Crystal & Space group & System & Method & Remark & Transition level above valence band (+1/0) [eV] \\
\hline
hexagonal CdS & No. 194 & cadmium interstitial (Cd_i) & ML-r²SCAN+rVV10 with HSE06 band edges & further charges may be stable & 1.63 \\
KMgBi & P4/nmm & S on Bi's site & ML-r²SCAN with HSE06 band edges & further charges may be stable & 0.97 \\
triclinic K3Eu3Y4W2S6O36 & No. 2 & oxygen-site fluorine (F_O) & ML-HSE & further charges may be stable & 2.04 \\
hexagonal LiBaAs & No. 187 & lithium-site lanthanum (La_Li) & ML-HSE & further charges may be stable & 1.11 \\
Be2SnGeAs4 & I-4 & Mn on Be's site & ML-r²SCAN with HSE06 band edges & further charges may be stable & 0.01 \\
CuGaO2 & R-3m & Mg on Cu's site & ML-r²SCAN with HSE06 band edges & further charges may be stable & 2.28 \\
cubic Zn2GeO4 & No. 227 & missing germanium atom (v_Ge) & ML-r²SCAN with HSE06 band edges & further charges may be stable & 1.68 \\
cubic KZnF3 & No. 221 & missing fluorine atom (v_F) & ML-HSE & further charges may be stable & 4.97 \\
orthorhombic CaMgGe & No. 62 & magnesium-site manganese (Mn_Mg) & ML-HSE & further charges may be stable & 0.01 \\
tetragonal Pb3In2O6 & No. 139 & indium interstitial (In_i) & ML-HSE & further charges may be stable & 2.05 \\
antiperovskite Sr3GeO & No. 62 & oxygen-on-germanium antisite (O_Ge) & ML-r²SCAN+rVV10 with HSE06 band edges & further charges may be stable & 0.32 \\
La6Ni2Ge2Se7S7 & C2221 & S on Ni's site & ML-r²SCAN with HSE06 band edges & further charges may be stable & 0.53 \\
cubic BiRhS & No. 198 & sulfur-site fluorine (F_S) & ML-HSE & further charges may be stable & 0.90 \\
rhombohedral PtS2 & No. 166 & sulfur-site phosphorus (P_S) & ML-HSE & further charges may be stable & 0.32 \\
monoclinic NbON & No. 14 & niobium-site cobalt (Co_Nb) & ML-r²SCAN with HSE06 band edges & further charges may be stable & 0.59 \\
rhombohedral In2WN4 & No. 148 & tungsten-site tantalum (Ta_W) & ML-HSE & further charges may be stable & 0.27 \\
tetragonal SrAg2O2 & No. 141 & missing oxygen atom (v_O) & ML-HSE & further charges may be stable & 0.99 \\
monoclinic HfTiO4 & No. 13 & oxygen-site fluorine (F_O) & ML-r²SCAN with HSE06 band edges & further charges may be stable & 3.90 \\
tetragonal CaAl2Te4 & No. 125 & calcium-site lanthanum (La_Ca) & ML-r²SCAN+rVV10 with HSE06 band edges & further charges may be stable & 1.97 \\
cubic Al4SbAs3 & No. 215 & antimony interstitial (Sb_i) & ML-r²SCAN+rVV10 with HSE06 band edges & further charges may be stable & 0.95 \\
monoclinic YSc3Se6 & No. 11 & selenium-site fluorine (F_Se) & ML-HSE & further charges may be stable & 1.11 \\
InAl3As4 & P3m1 & interstitial H & ML-HSE & further charges may be stable & 0.78 \\
monoclinic La3SNSe2 & No. 12 & missing selenium atom (v_Se) & ML-r²SCAN with HSE06 band edges & further charges may be stable & 2.37 \\
cubic AlIn7Sb8 & No. 216 & indium-site tin (Sn_In) & ML-r²SCAN+rVV10 with HSE06 band edges & further charges may be stable & 0.60 \\